| formula | symmetry | method | valence-band separation E_v1 − E_v2 [eV] |
|---|---|---|---|
| Cl8K3MgNa3 | R-3m, #166 | ML-r2SCAN+rVV10 | 0.002 |
| Ba2BrLuO3 | P4/nmm, #129 | ML-r2SCAN meta-GGA | 0.000 |
| Ba6Cl4In3O10Sc | I4/mmm, #139 | ML-r2SCAN meta-GGA | 0.003 |
| Al3F12Fr2Li | R-3m, #166 | ML-r2SCAN meta-GGA | 0.000 |
| BaB4O6F2 | P-1 | ML-r2SCAN meta-GGA | 0.016 |
| Rb3S6ScY2 | C2/m, #12 | ML-r2SCAN+rVV10 | 0.000 |
| B2O3 | P-3m1 | ML-r2SCAN meta-GGA | 0.098 |
| F6K2Si | Fm-3m, #225 | ML-r2SCAN+rVV10 | 0.000 |
| AgBaCuF6 | P21/c, #14 | ML-r2SCAN meta-GGA | 0.001 |
| Cl6LiNaPb2 | R3, #146 | ML-r2SCAN+rVV10 | 0.153 |
| Br8In2Mn | C2/m, #12 | ML-r2SCAN+rVV10 | 0.026 |
| Ag2Ba24BiP15 | R-3m, #166 | ML-r2SCAN+rVV10 | 0.007 |
| Cl20KLuTa6Ti | P-31c, #163 | ML-r2SCAN meta-GGA | 0.001 |
| Ag2Cl4Hg | P-42m, #111 | ML-r2SCAN+rVV10 | 0.008 |
| ordered In0.25Al0.75Sb | I-42m, #121 | ML-r2SCAN meta-GGA | 0.000 |
| C2N2O2Sr | R-3c, #167 | ML-r2SCAN meta-GGA | 0.001 |
| H32N22S5Sb5 | C2, #5 | ML-r2SCAN+rVV10 | 0.131 |
| AgH4Hg7NO2S2 | P21/c, #14 | ML-r2SCAN+rVV10 | 0.013 |
| AgSm2CuO2Te2 | P-4m2 | ML-r2SCAN meta-GGA | 0.007 |
| AcCsSe4Sn | P21/m, #11 | ML-r2SCAN+rVV10 | 0.190 |
| AgLu(CO3)2 | C2/c | ML-r2SCAN meta-GGA | 0.003 |
| LiNa2Sb | Cmcm, #63 | ML-r2SCAN+rVV10 | 0.007 |
| C7H8Br3P4ORe | P-1, #2 | ML-r2SCAN+rVV10 | 0.021 |
| O9Ra3WY2 | P-3m1, #164 | ML-r2SCAN meta-GGA | 0.003 |